Approximate values from a learned model for known or invented materials

Compound	Symmetry	Case	Method	Result
Zn2SnGeBr4	I-4	-	ML-r2SCAN	isotopically pure average lattice thermal conductivity at room temperature (r2SCAN, BTE) 0.61 W/m·K
Sr₃SiO₄S	Pnma	calculated at 300 K	ML-r2SCAN	isotope-pure lattice thermal conductivity (LTC) 1.68 W/m·K
ZrGe2O6	P-31m	-	ML-r2SCAN	isotopically pure average lattice thermal conductivity at room temperature (r2SCAN, BTE) 17.6 W/m·K
scandium tantalate (ScTaO₄)	P2₁/c	temperature: 300	ML-r2SCAN	isotopically pure average lattice thermal conductivity at room temperature (r2SCAN, BTE) 9.0 W/m·K